Output of a DFT surrogate for real and hypothetical materials (not simulated directly).

1. InGaAs (12.5% In)/Si0.4375Ge0.46875Sn0.09375 interface, strained to GaAs (110): ML-HSE06 + spin-orbit coupling (remark: this method failed a lab check) hole barrier from the first layer into the second -0.30 eV
2. orthorhombic CaMnO3(010)/cubic ZrO2(110): ML-r²SCAN+rVV10 (remark: this method failed a lab check) work of separation 2.31 J/m²
3. Ti3Co on amorphous SiO2: ML-r²SCAN (remark: a learned potential made the glass; this method failed a lab check) effective work function 3.68 eV
4. CaAu2Sn2(131) in C2/m: ML-r²SCAN work function 4.07 eV
5. NaFe2Ni in Cmcm: ML-r²SCAN bulk modulus 54 GPa
6. a-Al–Si–O–N (19.7 at.% Al, 18.9 at.% Si, 49.8 at.% O and 11.7 at.% N): ML-r²SCAN (remark: a learned potential made the glass) formation energy -2.60 eV/atom
7. LiGd3Sn2O8F2 in C2/c: ML-r²SCAN mean lattice thermal conductivity with one isotope of each element at 300 K by the Boltzmann equation in r2SCAN 2.20 W/(m K)
8. ZrAgGa in P-62m: ML-r²SCAN+D4 bulk modulus 125 GPa
9. K2ZnBr3Cl in C2: ML-HSE estimated band gap 5.11 eV
10. KSmHP3O10 in P-1: ML-r²SCAN bulk modulus 46.9 GPa
11. Sr4Sb2Se in P21/m, neutral Se vacancy, Se-rich: ML-r²SCAN formation energy 4.94 eV
12. β-Al1.25In0.25Ga0.5O3/β-(Al0.75Ga0.25)2O3 interface, strained to β-Ga2O3 (−201): an ML model of a dielectric-dependent hybrid + spin-orbit coupling (remark: this method failed a lab check) hole barrier from the first layer into the second 0.26 eV
13. ScCu2Ga deposited on 3C-SiC(100): ML-r²SCAN with HSE06 band edges (remark: this method failed a lab check) electron barrier 0.30 eV
14. cubic YP(100)/rhombohedral AlF3(10-14): ML-r²SCAN+rVV10 with HSE06 band edges (remark: this method failed a lab check) electron barrier 2.99 eV
15. amorphous Sb45Te10Se45: ML-r²SCAN+rVV10 (remark: a learned potential made the glass) Young's modulus 20.4 GPa
16. Li2CoSe2 in R3m: ML-r²SCAN+rVV10 bulk modulus 42.6 GPa